Machine-learning estimates, not calculations

estimated r²SCAN+rVV10 predicts that a hexagonal YCu₅(112̄1)/hexagonal NiSb(101̄0) stack has a work of separation of 2 J/m2.

estimated r²SCAN+rVV10 gives Fd-3m LaMg2(111) on Fm-3m La(110) a work of separation of 1.9 J/m2.

estimated r²SCAN+rVV10 gives an A15 Nb₃Te(111)/hexagonal SrAgP(0001) stack (remark: this method failed a lab check: work of separation) a work of separation of 2.5 J/m2.

estimated r²SCAN+rVV10 predicts that a cubic K₂Se(110)/pyrochlore La₂Zr₂O₇(110) stack has a work of separation of 0.6 J/m2.

estimated r²SCAN+rVV10 predicts that P212121 BaSiO3(001) on P42/mnm MgH2(101) has a work of separation of 0.9 J/m2.

estimated r²SCAN+rVV10 gives a tetragonal Nb₃Si₂(100)/orthorhombic Pd₃Te₂(010) stack a work of separation of 3.4 J/m2.

estimated r²SCAN+rVV10 predicts that P42/mnm IrO2(100) on Fm-3m YB12(110) has a work of separation of 4.4 J/m2.

estimated r²SCAN+rVV10 predicts that a cubic ScNiBi(100)/half-Heusler DyNiSb(100) stack has a work of separation of 2.8 J/m2.

estimated r²SCAN+rVV10 predicts that Pm-3m BaMoO3(111) on Fm-3m InTe(111) has a work of separation of 1.7 J/m2.

estimated r²SCAN+rVV10 predicts that a MAX-phase Zr₂InN(101̄0)/hexagonal Dy(0001) stack has a work of separation of 1.9 J/m2.

estimated r²SCAN+rVV10 gives a MAX-phase Ti₂GaN(0001)/D03 Fe₃Al(100) stack a work of separation of 4.4 J/m2.

estimated r²SCAN+rVV10 gives a β-W(110)/fcc Au(111) stack a work of separation of 4.1 J/m2.

estimated r²SCAN+rVV10 predicts that an AlB2-type YSi₂(101̄1)/orthorhombic Ge₂ON₂(100) stack (remark: this method failed a lab check: work of separation) has a work of separation of 2.5 J/m2.

estimated r²SCAN+rVV10 gives P-6m2 TaN(10-10) on P4/mmm TiAl(110) a work of separation of 3.2 J/m2.

estimated r²SCAN+rVV10 gives Cc Cu2SiS3(010) on Fm-3m KI(110) a work of separation of 0.4 J/m2.

estimated r²SCAN+rVV10 predicts that a D88 Ti₅Si₃(0001)/cubic RuAl(111) stack has a work of separation of 6.2 J/m2.